Estimates from a network trained on simulations for possibly hypothetical materials.

Within ML-r2SCAN+rVV10, amorphous Si56P20Pt14Ti10 oxide (remark: a learned potential made the glass) is found to have a Young modulus of 62 GPa. Cu2As2O7 (P42/nmc, No. 137) was studied in ML-r2SCAN, where its average electron effective mass equals 6 m₀. Within ML-r2SCAN+rVV10, Sr7ZnS8 (Fm-3m, No. 225) is found to have a predicted E_g of 2.4 eV. Ca5Ga2As6 (Pbam, No. 55) was studied in ML-r2SCAN, where its effective mass of holes equals 0.5 m₀. CaBi(PO4)2 (P-3) was studied in ML-r2SCAN, where its effective mass of holes equals 6 m₀. amorphous Ta0.42Ga0.13Se0.45 was studied in ML-r2SCAN with HSE06's shift (remark: a learned potential made the glass; this method failed a lab check), where its predicted Tauc band gap equals 2.2 eV. Within ML-HSE06 + spin-orbit coupling, GaAs/Al0.125Ga0.875As (substrate: GaAs0.625P0.375(001)) (remark: this method failed a lab check) is found to have a CBO (Al0.125Ga0.875As − GaAs) of 0.1 eV. Within ML-r2SCAN, the (001) surface of Zr3N4 (Pnma, No. 62) is found to have a surface energy of 1.6 J/m^2. Within ML-r2SCAN+D3, amorphous Si0.08Sb0.47Se0.45 (remark: a learned potential made the glass) is found to have a form. energy of -0.1 eV/atom. Within ML-r2SCAN+rVV10, amorphous Ge0.19Sb0.28Se0.53 (remark: a learned potential made the glass) is found to have a dens. of 5.0 g cm⁻³. Within ML-r2SCAN+rVV10 with HSE06 band edges, monolayer antimonene on MoSi2(110) (remark: this method failed a lab check) is found to have a barrier height Φ_Bn of 0.7 eV. Within ML-r2SCAN+rVV10 with HSE06 band edges, Cmce KO (010) covered by Fm-3m BaF2 (110) is found to have a VBO (BaF2 − KO) of -4.6 eV.